Neural-network predictions for known or invented materials (not simulated directly)

Crystal  Functional  Remark  Electron barrier height [eV]
amorphous Nb2O5 on monolayer MoTe2  ML-r2SCAN with hybrid band edges  a learned potential made the glass; this method failed a lab check  -0.29
a-Si0.6Sc0.4O1.8 on top of 1L MoSe2  ML-r2SCAN with hybrid band edges  a learned potential made the glass; this method failed a lab check  2.25
amorphous La0.9Sc0.1O1.09N0.27 on monolayer MoS2  ML-r2SCAN with hybrid band edges  a learned potential made the glass; this method failed a lab check  2.65
a-Be0.7Al0.3O1.15 on top of GaN  ML-r2SCAN with hybrid band edges  a learned potential made the glass; this method failed a lab check  2.93
a-Sr0.9Hf0.1O1.1 on top of SiGe3  ML-r2SCAN with hybrid band edges  a learned potential made the glass; this method failed a lab check  1.59
amorphous ZnSiO3 on Si  ML-r2SCAN with hybrid band edges  a learned potential made the glass; this method failed a lab check  0.90
amorphous Si0.5Ta0.5O1.93N0.21 on 4H-SiC  ML-r2SCAN with hybrid band edges  a learned potential made the glass; this method failed a lab check  0.81
a-Ti0.7Si0.3O2 on top of GaSb  ML-r2SCAN with hybrid band edges  a learned potential made the glass; this method failed a lab check  1.24
a-Zr0.7P0.3O1.31N0.56 on top of 1L WSe2  ML-r2SCAN with hybrid band edges  a learned potential made the glass; this method failed a lab check  0.87
a-LaO1.29N0.14 on top of Si  ML-r2SCAN with hybrid band edges  a learned potential made the glass; this method failed a lab check  1.31
amorphous Ta0.7Ca0.3O1.25N0.53 on 4H-SiC  ML-r2SCAN with hybrid band edges  a learned potential made the glass; this method failed a lab check  -0.23
a-LaO0.91N0.39 on top of 3C-SiC  ML-r2SCAN with hybrid band edges  a learned potential made the glass; this method failed a lab check  1.21
a-Ta2O5 on top of Ga2AsP  ML-r2SCAN with hybrid band edges  a learned potential made the glass; this method failed a lab check  0.72
a-Ti0.8Y0.2O1.9 on top of Ge  ML-r2SCAN with hybrid band edges  a learned potential made the glass; this method failed a lab check  1.34
amorphous Lu0.8Y0.2O1.5 on GaN  ML-r2SCAN with hybrid band edges  a learned potential made the glass; this method failed a lab check  1.30
a-Si0.9Lu0.1O1.95 on top of 4H-SiC  ML-r2SCAN with hybrid band edges  a learned potential made the glass; this method failed a lab check  2.64